Crystal, Method, Remark, Result
amorphous Mo50Bi32Ta18 oxide, ML-DFT-r2SCAN, a learned potential made the glass, static dielectric constant 19
non-crystalline As₁₈Ge₂₄S₅₈, ML-r2SCAN+D3, a learned potential made the glass, estimated gap without tail states 2.1 eV